Estimates, from a fitted model

ML-estimated Young's modulus [gigapascals]:
Zr9.83Fe3.17 (R-3m): 111
Sb2S (Fm-3m): 48.2
MgZrNi2Sb2: 139
V0.87Fe0.13: 155
Tb2Mn2C3: 159
Ti0.9Si0.1N: 442
Zr0.5Ti1.5O4: 217
Ba2Nd2O7: 113
PbPO(AsO4): 60
ordered Hf0.5Ti0.5B (Fm-3m): 394
Ce0.57Pr0.43B6: 294
Ta0.2V0.8C: 472
YMoN3: 143
Se0.93Ag2S0.07 (P212121): 35.0
NaAlIn4C4: 109
LiCdSbSe3: 39.1
CeSi0.3WGe2.7: 161
BaAg4As2: 59
Ge3Rh5: 191
H2Si4O9: 97
MnOCu2: 101
SrH2O2: 48.4
RuMnP0.66Si0.34: 221
B2Hf0.05Zr0.95: 516
AlSb0.9N0.1: 75
Nb3Sn0.03Ge0.97S6: 116
MnSi0.5Ge0.5: 207
Ta0.67V0.33C: 505
Nb1.1V1.9: 109
Cs6K2W3O13: 31.2
Ag2.1As0.5O0.5: 44.8